Estimated by a model fitted to DFT

With estimated r²SCAN+rVV10, we obtain for P63/mmc NbSe2(0001) on Fd-3m Si(111) (remark: this method failed a lab check: work of separation) a separation work of 1.4 J m⁻². With estimated r²SCAN+rVV10, we obtain for Im-3m Na(110) on P21/m TaS3(10-1) a separation work of 1 J m⁻².